Machine-learning estimates for real and hypothetical materials.

Within ML-r2SCAN+rVV10, the (101) surface plane of InHfSbS₅ [C2/m] is found to have a specific surface energy of 0.30 J m⁻².